Estimates, from a fitted model

Columns: ML-estimated shear modulus [GPa]; ML-estimated modulus of compression [GPa]; ML-estimated melting point [K]; ML-estimated Debye temperature [K]; ML-estimated volume per atom [Å³]
Ga0.99In0.01N: 116 200 2300 630 11.5
Ba0.42Ni4Sb8.46Sn3.54 (space group #204): 43.5 77 1000 260 23
Ba0.92Ni4Sn8.9Sb3.1: 40.5 80 1100 260 23
BaDy2Co2S7: 34.6 65 1500 280 21
RbSrTlF4: 14.4 31 950 210 20
TaTiCr: 62 180 2000 330 15.8
Na2ZrO3: 56 80 1900 530 12.6
Pd6Si: 53 180 1500 290 14.5
RbMg (space group #142): 3.65 8 540 130 48
Ti2AlC0.82N0.18: 115 150 2200 700 13.7
ordered Ta0.5Nb0.5AlO4: 90 190 2000 590 11.5
ZrH3GaN: 35.0 53 900 400 11.2
NbTiGe (space group #229): 86 150 2200 400 16.6
ZrMnMo: 59 170 1900 330 16.7
Rb3Sb4F15: 10.7 17 610 190 18.2
Gd2BaBi2O7: 46.0 90 1700 290 16.3